Formula & Space group & Theory & Result \\
\hline
NaLa$_3$In$_2$Se$_8$ & No. 36 & ML-r2SCAN & largest longitudinal piezoelectric stress constant 0.23 C/m² \\
LaYAu2 & Amm2 & ML-r2SCAN & v$_l$ 3.24 km s⁻¹ \\
TePtZn & No. 189 & ML-r2SCAN & luminous transmittance of a 10 nm thick film 29.1 % \\
Y4PtTeS2 & P2/m & ML-r2SCAN+rVV10 & reflectance at a wavelength of 550 nm 28.2 % \\
Sr$_2$MgGe$_2$OS$_6$ & No. 113 & ML-r2SCAN & lattice contribution to the permittivity ε$_{latt}$ 4.16 \\
ordered Cd$_{0.8}$Hg$_{0.2}$S & No. 160 & ML-r2SCAN & strongest infrared line wavenumber 209 cm^-1 \\
Mg$_2$Pd$_3$Si$_2$ & No. 160 & ML-r2SCAN & A$_U$ 0.41 \\
Zn8Cu2Sn4Bi2O21 & I4mm & ML-r2SCAN & θ$_D$ (from mean phonon frequency) 614 K \\
CaLu$_2$O$_4$ & No. 227 & ML-r2SCAN with spin–orbit coupling & SOC-corrected r2SCAN band gap 4.21 eV \\
Fr$_9$NiW$_5$TcO$_{24}$ & No. 1 & ML-HSE06 & net magnetization 0.033 μ_B/atom \\
Y$_6$TaTe$_3$S$_2$ & No. 12 & ML-r2SCAN+rVV10 & average sound velocity 2.96 km s⁻¹ \\
NH4SnCl3 & R3 & ML-r2SCAN with spin–orbit coupling & spin-orbit-induced spin splitting in the valence band 1.93 meV \\
Tl$_4$CeY$_3$S$_8$ & No. 166 & ML-r2SCAN+rVV10 shifted to the HSE06 gap & refractive index for 589 nm light polarised parallel to the c-axis 2.50 \\
BiMgSiS4 & P4/nnc & ML-r2SCAN & ZPVE 44.1 meV/atom \\
Si$_{13}$H$_{12}$O$_5$ & No. 4 & ML-r2SCAN+rVV10 & ΔE(VB1–VB2) 0.004 eV \\
Ca$_2$Pt$_4$AuGe$_3$ & No. 115 & ML-r2SCAN & solar absorptance of an opaque sample 37.7 % \\